Machine-learning estimates, not calculations

1. cubic Ir(110)/cubic ZrRh₃(100): estimated r2SCAN+rVV10 ideal work of separation 5.27 J/m^2
2. orthorhombic CaH₂(001)/cubic Ge(111): estimated r2SCAN+rVV10 ideal work of separation 1.19 J/m^2
3. C15 LuIr₂(100)/orthorhombic ZnSiN₂(010): estimated r2SCAN+rVV10 (remark: this method failed a lab check: work of separation) ideal work of separation 2.88 J/m^2
4. La₂SiO₅(1̄01) covered by Pt(001): estimated r2SCAN+rVV10 (remark: this method failed a lab check: a work of adhesion's change between two substrates) ideal work of separation 1.18 J/m^2
5. tetragonal NbPd₃(112)/cubic AcH₂(111): estimated r2SCAN+rVV10 ideal work of separation 2.57 J/m^2
6. L12 NbRh₃(111)/B2 VTc(111): estimated r2SCAN+rVV10 ideal work of separation 4.59 J/m^2
7. monoclinic Ni₃Sn₄(100)/orthorhombic AlInN₂(110) [wurtzite (10-10)]: estimated r2SCAN+rVV10 (remark: this method failed a lab check: work of separation) ideal work of separation 2.03 J/m^2
8. Pnma SrNbO3(100) on P4/mmm MnGa(001): estimated r2SCAN+rVV10 ideal work of separation 2.37 J/m^2
9. cubic SrHg(111)/cubic HfC(100): estimated r2SCAN+rVV10 ideal work of separation 1.43 J/m^2
10. cubic NiAl(110)/rhombohedral MoB₂(101̄1): estimated r2SCAN+rVV10 ideal work of separation 4.04 J/m^2
11. hexagonal Ta₂GaC(0001)/trigonal Ta₂C(0001): estimated r2SCAN+rVV10 ideal work of separation 6.72 J/m^2
12. cubic Ir(111)/β-CdUO₄(010): estimated r2SCAN+rVV10 (remark: this method failed a lab check: work of separation) ideal work of separation 1.32 J/m^2